Surrogate-model predictions

{"compound": "baddeleyite-type hafnia", "system": "defect pair of Sn on the Hf site and a Fe interstitial", "method": "estimated HSE06", "E_bind (positive means attraction) for (Sn_Hf–Fe_i)[3+] from Sn_Hf[0] + Fe_i[3+] [eV]": 0.2}